These calculated values have been blurred a little, so none is exact.

For a nearest-neighbor Fᵢ–V_Ca pair in calcium difluoride (Fm-3m, no. 225) (remark: the host may rearrange around v_Ca–F_i(+1)), approximate PBE0 gives the charge-state transition level (+/0) referenced to the VBM as about 1.42 eV.
In the case of the Ge/Si(110) heterojunction with Te on an interfacial Ge or Si site (areal density 0.8 × 10¹⁴ cm⁻²), the ΔE_seg (bulk Ge → interface) from approximate DFT-r2SCAN is 0.1 eV.
The approximate DFT-r2SCAN result for the ΔE_seg (bulk Si → interface) of the Ge/Si(001) heterojunction with Mg on an interfacial Ge or Si site (areal density 1.69 × 10¹⁴ cm⁻²) is -0.9 eV.
With approximate DFT-r2SCAN, the charge-state transition level (-/2-) referenced to the VBM for a nearest-neighbor V_B–Si_B pair in cubic boron monoarsenide (F-43m, no. 216) is about 0.75 eV.
For the metastable charge-state transition level (0/-) referenced to the VBM of a Si_Al center in wurtzite aluminium nitride (P6₃mc, no. 186), approximate DFT-r2SCAN yields about 4.62 eV.
What does approximate DFT-HSE06 give for the association energy for E_F at midgap (positive if bound) of Si on In's site next to Zn on Ga's site in CuAu-I ordered InGaAs2 (P-4m2, an ordered alloy)? 0.23 eV.
Note on a Ti_Hf center in monoclinic hafnium(IV) oxide (P2₁/c, no. 14): charge-state transition level (-/2-) under the CBM with approximate DFT-HSE06 is 0.35 eV.
Result for 1L-WTeSe/1L-MoSeS, approximate r²SCAN+rVV10 with HSE06 band edges level, barrier height for electrons going from MoSeS to WTeSe: 0.26 eV.
